compound; method; remark; Schottky barrier height for electrons [eV]
TiB₂/In₂AsP(001) Schottky contact; ML-r²SCAN with HSE06 band edges; this method failed a lab check; -0.04
PtSn/Si(111) Schottky contact, with interfacial Sn; ML-r²SCAN with HSE06 band edges; this method failed a lab check; 0.66
HfGe/β-Ga₂O₃(100) Schottky contact; ML-r²SCAN with HSE06 band edges; this method failed a lab check; 0.12
MnSi/β-Ga₂O₃(100) Schottky contact; ML-r²SCAN with HSE06 band edges; this method failed a lab check; 0.24
VNi₂Ga/O-terminated diamond(001) Schottky contact; ML-r²SCAN with HSE06 band edges; this method failed a lab check; 3.02
Pt₂Si/Ge(110) Schottky contact; ML-r²SCAN with HSE06 band edges; this method failed a lab check; 0.63
Au₃Cu/Ge(111) Schottky contact; ML-r²SCAN with HSE06 band edges; this method failed a lab check; 0.69
PtBi on AlGaN2(000-1); ML-r²SCAN with HSE06 band edges; this method failed a lab check; 2.97
Pt₃In/Si(111) Schottky contact, with interfacial Y; ML-r²SCAN with HSE06 band edges; this method failed a lab check; 0.60
Pt₇Cu/ZnO(0001̄) Schottky contact; ML-r²SCAN with HSE06 band edges; this method failed a lab check; 0.41
Cu₂As/AlN(0001) Schottky contact; ML-r²SCAN with HSE06 band edges; this method failed a lab check; 2.18
Ir₂Si/β-Ga₂O₃(2̄01) Schottky contact; ML-r²SCAN with HSE06 band edges; this method failed a lab check; 0.12
Sc₃In/Si(001) Schottky contact; ML-r²SCAN with HSE06 band edges; this method failed a lab check; 0.11
CoSi/c-BN(001) Schottky contact; ML-r²SCAN with HSE06 band edges; this method failed a lab check; 3.07
MoRh3 on O-terminated diamond(110); ML-r²SCAN with HSE06 band edges; this method failed a lab check; 3.52
ZrGa/β-Ga₂O₃(2̄01) Schottky contact; ML-r²SCAN with HSE06 band edges; this method failed a lab check; -0.19
HfSi/ZnO(101̄0) Schottky contact; ML-r²SCAN with HSE06 band edges; this method failed a lab check; -0.25
ZrZn₂/Si(110) Schottky contact, with interfacial Be; ML-r²SCAN with HSE06 band edges; this method failed a lab check; 0.38
PtCoO₂/BeTe(110) Schottky contact; ML-r²SCAN with HSE06 band edges; this method failed a lab check; 2.15
Nb₂Se/GaN(101̄0) Schottky contact; ML-r²SCAN with HSE06 band edges; this method failed a lab check; 0.86
MoIr₃/InP(110) Schottky contact; ML-r²SCAN with HSE06 band edges; this method failed a lab check; 0.22
SrSi/Cd₂SeTe(001) Schottky contact; ML-r²SCAN with HSE06 band edges; this method failed a lab check; -0.40
BaSi on ZnO(0001); ML-r²SCAN with HSE06 band edges; this method failed a lab check; -0.77
YRh₅/c-BN(001) Schottky contact; ML-r²SCAN with HSE06 band edges; this method failed a lab check; 3.83
PdH/Si(001) Schottky contact, with interfacial Ag; ML-r²SCAN with HSE06 band edges; this method failed a lab check; 0.57
YGa₆/ZnO(0001̄) Schottky contact; ML-r²SCAN with HSE06 band edges; this method failed a lab check; -0.04
CoSi on 3C-SiC(001); ML-r²SCAN with HSE06 band edges; this method failed a lab check; 0.50
TiNi/SiGe(001) Schottky contact; ML-r²SCAN with HSE06 band edges; this method failed a lab check; 0.51
LaCo₅/c-BN(001) Schottky contact; ML-r²SCAN with HSE06 band edges; this method failed a lab check; 3.66
ZrNi/AlN(0001̄) Schottky contact; ML-r²SCAN with HSE06 band edges; this method failed a lab check; 2.10
Zr5Pb3 on Si(110); ML-r²SCAN with HSE06 band edges; this method failed a lab check; 0.34
WN/SiGe(110) Schottky contact; ML-r²SCAN with HSE06 band edges; this method failed a lab check; 0.55